Estimates for ideal, clean interfaces

orthorhombic HfSi2 (021) grown on cubic TmAu (110); ML-estimated r²SCAN+rVV10; work of separation W_sep 2.51 J/m^2
P63/mmc Hf2S(10-12) on Fm-3m HfC(100); ML-estimated r²SCAN+rVV10; work of separation W_sep 3.21 J/m^2
cubic Pb (100) grown on orthorhombic Cr3C (001); ML-estimated r²SCAN+rVV10; work of separation W_sep 2.28 J/m^2
tetragonal BaS3 (100) grown on cubic SrF2 (111); ML-estimated r²SCAN+rVV10; work of separation W_sep 0.48 J/m^2
cubic HoS (100) grown on orthorhombic Sr3P4 (100); ML-estimated r²SCAN+rVV10 (remark: this method failed a lab check: work of separation); work of separation W_sep 0.92 J/m^2
tetragonal Hf2Si (211) grown on tetragonal TaP (001); ML-estimated r²SCAN+rVV10; work of separation W_sep 4.27 J/m^2
cubic Ac (111) grown on cubic VRh3 (111); ML-estimated r²SCAN+rVV10; work of separation W_sep 3.33 J/m^2
Pmn21 WTe2(001) on Fm-3m Ni(110); ML-estimated r²SCAN+rVV10; work of separation W_sep 1.7 J/m^2
hexagonal Ti2AlC (0001) grown on tetragonal PrOBr (001); ML-estimated r²SCAN+rVV10 (remark: this method failed a lab check: work of separation); work of separation W_sep 1.02 J/m^2
rhombohedral InSe (0001) grown on monoclinic In2Ge2O7 (010); ML-estimated r²SCAN+rVV10; work of separation W_sep 0.43 J/m^2
cubic Au (111) grown on cubic NaI (100); ML-estimated r²SCAN+rVV10 (remark: this method failed a lab check: work of separation); work of separation W_sep 0.47 J/m^2
tetragonal BiOF (001) grown on tetragonal ZnGeP2 (100); ML-estimated r²SCAN+rVV10; work of separation W_sep 0.61 J/m^2